Machine-learning estimates, not calculations

* TiSi (110) (FeB structure)–Ni (001) interface: estimated r2SCAN+rVV10 (remark: this method has passed no lab check, and failed one on pairs that react) interface separation energy 4.5 J/m^2
* Pmmm KAuO2(010) on P-4m2 AlInP2(100) [zincblende (110)]: estimated r2SCAN+rVV10 work of separation per unit area 0.3 J/m^2